Machine-learning estimates, not calculations

ML-predicted r2SCAN+rVV10 gives a film of YB₆(110) on Li₂Te(110) (remark: this method failed a lab check: work of separation) an ideal work of separation of 1.1 J/m².